Surrogate-model predictions

[ML-predicted r²SCAN+rVV10] film of AlAsO4 (01-12) on NaBiO3 (0001): ideal work of separation = 0.32 J m⁻²
[ML-predicted r²SCAN+rVV10] film of Zr3Te (100) on LaCd (100): ideal work of separation = 2.35 J m⁻²
[ML-predicted r²SCAN+rVV10] Sc(0001) on HfSiO4(101) (zircon structure) (remark: this method failed a lab check: a work of adhesion's change between two substrates): ideal work of separation = 2.04 J m⁻²
[ML-predicted r²SCAN+rVV10] film of Au (100) on As2Te3 (100) (remark: this method failed a lab check: work of separation): ideal work of separation = 0.73 J m⁻²